# Machine-learning estimates for materials that may not exist (not calculations)

Rb₂SnO₂S(001) slab in Cmcm, orthorhombic by ML-r2SCAN → E_vac − E_VBM 4.6 eV
FeAg5 in Cmmm, (010) surface by ML-r2SCAN → CO adsorption energy (r2SCAN) -0.6 eV